ML estimates for known or invented materials (not simulated directly).

formula  space group  method  r.m.s. Fermi speed [×10⁵ m/s]
Zn₃PtIr₂La₃  P-62m, No. 189  ML-DFT-r2SCAN  4.26